## monolayer BiOI on TaS2
ML-r2SCAN+rVV10 with HSE06 band edges results
remark: this method failed a lab check
n-type Schottky barrier: 1.22 eV

## hexagonal TiHf₂CaN₄ (P6₃/mmc, #194), (10-10)-oriented surface
ML-DFT-r2SCAN results
WF: 2.58 eV

## largely disordered Zr₃Cr/a-HfO₂ interface, with 2 interfacial O atoms per nm²
ML-DFT-r2SCAN results
remark: a learned potential made the glass; this method failed a lab check
gate electrode EWF: 3.56 eV

## amorphous SiO2/HfO2 with an oxide layer of 50% Al and 50% Tl, at 3.6×10¹⁴ cations/cm²
ML-DFT-r2SCAN results
remark: a learned potential made the glass; this method failed a lab check; the HfO2 is largely crystalline
Vt shift: -0.729 V

## Pd(001) on KCl(001) (rock salt structure)
ML-r2SCAN+rVV10 results
remark: this method failed a lab check
W_sep: 0.59 J/m²

## Ca2ZrO4 (Pbam)
ML-GW (G0W0 from r2SCAN) results
predicted band-gap energy: 6.24 eV

## AuAl₂(111)/single-layer α-In₂Se₃ (octahedral In down)
ML-r2SCAN+rVV10 with HSE06 band edges results
remark: this method failed a lab check
n-type Schottky barrier: -0.44 eV

## film of Ni₃Se₂(10-11) (R32) on AgYO₂(10-10) (P6₃/mmc)
ML-r2SCAN+rVV10 with HSE06 band edges results
remark: this method failed a lab check
n-type Schottky barrier: 1.62 eV

## monoclinic NdGeBi₂ClO₆ (Cm, #8), (110)-oriented surface, from the bulk band edges
ML-DFT-HSE06 results
remark: 4f levels left out
E_vac − E_VBM: 6.77 eV

## Zr-Si-Ni amorphous alloy (28 at.% Si and 16 at.% Ni, balance Zr)
ML-DFT-r2SCAN results
remark: a learned potential made the glass
ρ: 6.18 g/cm3

## BiGaO₃/Ca₀.₅Pb₀.₅Hf₀.₂₅Ge₀.₇₅O₃, coherently strained to (001)-oriented La₀.₅Y₀.₅Ga₀.₂₅Sc₀.₇₅O₃
an ML model of a dielectric-dependent hybrid with spin–orbit coupling results
remark: this method failed a lab check
valence band offset (first layer relative to the second layer): -0.07 eV

## monoclinic Pd₂₄Mo₂CoZnMn₆ (C2/m, #12)
ML-DFT-r2SCAN results
ħω_p: 2.64 eV